Compound, Symmetry, Theory, Remark, Predicted bandgap energy [eV]
KTl3Cu4O4, Cm, ML-r2SCAN+U, -, 1.3
Dy7Pu2Cu17Ir21, P1, ML-r²SCAN, 4f levels left out, 0.0
Pd3IrGa, Cmmm, ML-r²SCAN, -, 0.0
Ti15Cr4Ir4Pd15N10, "R3m, #160", ML-r²SCAN, -, 0.0
Tb3SnC, "Cmcm, #63", ML-r²SCAN, 4f levels left out, 0.0
Ga16Co8PoTe7O48, P1, ML-r2SCAN+U, -, 1.9
Pb3In4O9, "C2/m, #12", ML-r2SCAN+rVV10, -, 2.0
Ca3RhZn3, "C2/m, #12", ML-r2SCAN+rVV10, -, 0.0
Na4Tl2InBiCl12, P4/nmm, ML-r2SCAN+rVV10, -, 3.4
Co2Ga2O3, "P2/m, #10", ML-r²SCAN, -, 0.0
Cu2Sn3Zn, Cmmm, ML-r²SCAN, -, 0.0
Ba2CdO3, "Cmc21, #36", ML-r2SCAN+rVV10, -, 2.1
ScHf4Y4N11, P-1, ML-r²SCAN, -, 0.4
CaHfB12, P4/mmm, ML-r²SCAN, -, 0.0
LaMg3Sn2, "Imma, #74", ML-r²SCAN, -, 0.0
B22H26Br2N2O2, "P-1, #2", ML-r2SCAN+rVV10, -, 4.3